Example 2.3. GdAl₃Fe₄O₁₂ has an ML-estimated band gap of 2.28 electron volts.
Example 2.3. SiIN has an ML-estimated atomic volume of 22.0 Å³/atom.
Example 2.3. ScWN₃ has an ML-estimated melting point of 1938 K.
Example 2.3. VS₅ has an ML-estimated total thermal conductivity of 2.80 W/(m K).
Example 2.3. In₀.₀₈Ga₀.₉₂P has an ML-estimated ionization potential I_p of 5.90 electronvolts.
Example 2.3. Ta₂₆Co₈In₉ has an ML-estimated melting point of 1984 K.
Example 2.3. thallium triiodide has an ML-estimated refractive index of 2.74.
Example 2.3. MgGePAs (#9) has an ML-estimated band gap of 1.55 electron volts.